KTa0.5Sb0.5O3/SrHfO3 interface (substrate: PrScO3(001)) by an ML model of a dielectric-dependent hybrid with spin–orbit coupling (remark: this method failed a lab check) -> band offset CBM(second layer) − CBM(first layer) 1.70 eV
β-AlIn0.25Ga0.75O3/β-AlIn0.5Ga0.5O3 interface (substrate: β-Ga2O3(010)) by an ML model of a dielectric-dependent hybrid with spin–orbit coupling (remark: this method failed a lab check) -> band offset CBM(second layer) − CBM(first layer) -0.59 eV
KNbO3/SrHf0.25Sn0.75O3 on SrTiO3(001) by an ML model of a dielectric-dependent hybrid with spin–orbit coupling (remark: this method failed a lab check) -> band offset CBM(second layer) − CBM(first layer) 2.21 eV
PbHf0.75Ti0.25O3/Ca0.5Pb0.5Sn0.5Ti0.5O3 interface (substrate: K0.5Ag0.5NbO3(001)) by an ML model of a dielectric-dependent hybrid with spin–orbit coupling (remark: this method failed a lab check) -> band offset CBM(second layer) − CBM(first layer) 0.58 eV